Surrogate-model predictions

estimated r2SCAN+rVV10 run on InBi(001) with a Ti3Se4(10-10) overlayer finished: work of separation per unit area = 0.82 J/m2
estimated r2SCAN+rVV10 run on Pm-3n V3Ge(110) on F-43m YPtSb(110) (remark: this method failed a lab check: work of separation) finished: work of separation per unit area = 3.17 J/m2
estimated r2SCAN+rVV10 run on Ca2AsI(0001) with a Pd13Te3(111) overlayer (remark: this method failed a lab check: work of separation) finished: work of separation per unit area = 0.79 J/m2
estimated r2SCAN+rVV10 run on ZrGe(010) with an Al(100) overlayer finished: work of separation per unit area = 2.24 J/m2
estimated r2SCAN+rVV10 run on PrOCl(001) with a MgGeP2(110) overlayer finished: work of separation per unit area = 0.39 J/m2
estimated r2SCAN+rVV10 run on Cmcm TaB(111) on Cmcm SrSn(010) finished: work of separation per unit area = 1.45 J/m2
estimated r2SCAN+rVV10 run on Ga2AsP(112) [zincblende (110)] with a CaTiO3(001) overlayer finished: work of separation per unit area = 1.28 J/m2
estimated r2SCAN+rVV10 run on K3Sb(0001) with a Sm2O2S(0001) overlayer finished: work of separation per unit area = 0.27 J/m2
estimated r2SCAN+rVV10 run on Fm-3m Ir(111) on P63/mmc TiSe(10-10) finished: work of separation per unit area = 3.11 J/m2
estimated r2SCAN+rVV10 run on P6/mmm SrAg5(10-10) on Fm-3m KH(100) (remark: this method failed a lab check: work of separation) finished: work of separation per unit area = 0.61 J/m2
estimated r2SCAN+rVV10 run on XeF4(10-2) with a SrY2O4(001) overlayer finished: work of separation per unit area = 1.44 J/m2
estimated r2SCAN+rVV10 run on ScB12(110) with a cubic La(110) overlayer finished: work of separation per unit area = 4.04 J/m2
estimated r2SCAN+rVV10 run on Fm-3m Ni(111) on Im-3m Na(100) finished: work of separation per unit area = 1.39 J/m2
estimated r2SCAN+rVV10 run on PtSb(10-10) with a Ta3Al2C(110) overlayer finished: work of separation per unit area = 2.82 J/m2
estimated r2SCAN+rVV10 run on Pnma PtSi(101) on I41/amd Sn(101) finished: work of separation per unit area = 1.89 J/m2
estimated r2SCAN+rVV10 run on Pd(111) on YB2(10−11) (aluminium diboride structure) (remark: this method has passed no lab check, and failed one on pairs that react) finished: interface separation energy = 3.9 J/m2
estimated r2SCAN+rVV10 run on tetragonal YSi2(103) with an In(110) overlayer finished: work of separation per unit area = 1.08 J/m2
estimated r2SCAN+rVV10 run on Ti3Ge(101) with a Sc2C(10-10) overlayer finished: work of separation per unit area = 2.95 J/m2
estimated r2SCAN+rVV10 run on Pt(111) with a PrMg(100) overlayer finished: work of separation per unit area = 4.42 J/m2
estimated r2SCAN+rVV10 run on PrPt2(111) with a TmIn3(111) overlayer finished: work of separation per unit area = 2.59 J/m2
estimated r2SCAN+rVV10 run on Cu(111) with a BaAg2(112) overlayer finished: work of separation per unit area = 1.99 J/m2
estimated r2SCAN+rVV10 run on cubic ZnS(100) with a VB2(10-12) overlayer (remark: this method failed a lab check: work of separation) finished: work of separation per unit area = 2.07 J/m2
estimated r2SCAN+rVV10 run on P-3m1 PtSe2(0001) on Pm-3m Ni3Si(111) finished: work of separation per unit area = 1.42 J/m2
estimated r2SCAN+rVV10 run on LiPd(10-10) with a Mg(0001) overlayer finished: work of separation per unit area = 2.83 J/m2